Note: every value here is a machine-learned estimate of the named method's result; none was calculated or measured. Some random noise has been added.

The interfacial segregation energy that ML-estimated r2SCAN assigns to a substitutional Be atom at the interface between Na (bcc) and Ge(111) (remark: an idealized interface) is -0.53 eV.
For In on the Si sublattice with F substituting for Si as its nearest neighbour in silicon, the defect-pair binding energy (all species neutral, positive for attraction) at the ML-estimated HSE06 level of theory is about 2.2 eV.
Estimated pair stabilization energy (energy saved by combining two neutral defects into a neutral complex) for substitutional N on the As site and Zr substituting for Ga in adjacent positions in the GaAs lattice (ML-estimated HSE06): about 1.3 eV.
Next is the In(101)/Al2O3(100) (β-gallia structure) interface after the addition of O at 11.5 atoms per nm² (remark: this method failed a lab check: a work of adhesion's change between two substrates), where ML-estimated r2SCAN+rVV10 puts the work of separation at 1.0 J/m2.
The table lists the ML-estimated r2SCAN solute segregation energy (energy with the dopant at its preferred interface site less that with it in the semiconductor) for the Zn interstitial at the plane of contact between Be and Ge(111) (remark: an idealized interface) as -1.2 eV.
Entry for an interstitial Zr atom trapped by a vacancy decorated with one Bi on adjacent substitutional sites in silicon: ML-estimated HSE06 interstitial trapping energy (energy before capture minus energy after, neutral charge states throughout) = 3.01 eV.
For the CuAu(101)-on-Ti-ended aluminium diboride-type TiB2(0001) interface carrying Cr at a dose of 5.3e14 cm^-2 (remark: not checked against measurements), ML-estimated r2SCAN gives the relaxed work of adhesion as 3.2 J/m².
ML-estimated HSE06 | the nearest-neighbour pair of Ru at an interstitial site and Cr on a host lattice site in Si (Fd-3m) | binding energy (neutral pair relative to its separate neutral parts, positive if bound) | 2.1 eV
Note on F at a site normally held by S paired with the Zr_Mo substitutional defect at nearest-neighbour distance in bulk 2H-MoS2: binding energy (neutral pair relative to its separate neutral parts, positive if bound) with ML-estimated HSE06 is 1.82 eV.
For an interface holding 1.3e15 Cl atoms per square centimetre between Ir(111) and scheelite-type CaWO4(001) (remark: this method failed a lab check: a work of adhesion's change between two substrates), the ML-estimated r2SCAN+rVV10 work of adhesion (energy per area to part the interface into relaxed surfaces, leaving the impurity where the energy is lower) is about 0.3 J/m².
For a pair of adjacent defects in SiGe, ordered as zinc blende (the real alloy is random) comprising Nb at a site normally held by Ge and an extra Ta atom between lattice sites, the binding energy (drop in energy from two distant neutral defects to one neutral pair) at the ML-estimated HSE06 level of theory is 2.0 eV.
Evaluating the work of separation (relaxed, with the impurity staying on whichever surface gives the lower energy) for an overlayer of Sb(0001) on MgTiO3(10-14) (ilmenite structure) with C impurities at 4.0e14 cm⁻² at the buried interface (remark: this method failed a lab check: a work of adhesion's change between two substrates) with ML-estimated r2SCAN+rVV10 gives 0.2 J/m².
Property: solute segregation energy (energy with the dopant at its preferred interface site less that with it in the semiconductor); system: Mg at a site normally held by Si at an interface site in the IrGe/Si(111) stack (remark: an idealized interface); ML-estimated r2SCAN value: -2.5 eV.
What does ML-estimated r2SCAN give for the film-substrate work of separation (including relaxation, with the impurity remaining on the surface where it is more stable) of the Tl(0001)-on-Ti-ended 211 MAX-type Ti2AlC(0001) interface carrying 6.9 atoms of N per square nanometre (remark: not checked against measurements)? 0.8 J/m2.
What does ML-estimated r2SCAN give for the dopant segregation energy (positive if the dopant prefers the semiconductor interior to every interface site) of the Pt2Ge (Fe2P type)/Si(001) interface with a substitutional C atom (remark: an idealized interface)? -0.79 eV.
We report the ML-estimated r2SCAN minimum segregation energy (interface minus semiconductor interior, at the most favourable site) for a single Na interstitial at the interface between Pt5Ga3 (relaxed from COD 1523253) and Si(001) (remark: an idealized interface) as about -2.1 eV.
We report the ML-estimated HSE06 pair binding strength (energy by which the neutral pair lies below its separate neutral constituents) for interstitial Ni immediately neighbouring an extra N atom between lattice sites in fluorite CaF2 as 6.02 eV.
